Surrogate-model predictions

3C-SiC (F-43m, no. 216), Snᵢ migration, neutral charge state / ML-estimated DFT-r2SCAN / migration barrier: 2.25 eV